Machine-learning estimates, not calculations

Q: What does ML-predicted HSE06 give for Mg occupying one Hf site paired with a single Cu atom replacing Hf at nearest-neighbour distance in HfO2 (space group Pca21) (remark: shallow levels aren't counted)?
A: The -3/-4 ionization level above the VBM is 2.37 eV.